Machine-learning estimates, not calculations

We ran ML-r2SCAN+rVV10 on lead titanate (100) (P4mm) on KYS2(0001) (R-3m) and found that its work of separation is 0.49 J/m².
When I4/mmm HfH2(101) on C2/c Ba2ZnO3(010) is calculated with ML-r2SCAN+rVV10 (remark: this method failed a lab check: work of separation), the work of separation is 0.4 J/m².
We ran ML-r2SCAN+rVV10 on Pm-3m Fe4N(100) on Immm V3B4(001) and found that its work of separation is 5.38 J/m².
When zirconium disilicide (010) (Cmcm) on sodium(100) (Im-3m) is calculated with ML-r2SCAN+rVV10, the work of separation is 1.2 J/m².